At the ML-r2SCAN+rVV10 level, In₄Te₆Se (C2/m) (at 300 kelvin) shows an isochoric volumetric heat capacity of 1.21 MJ/(m³ K).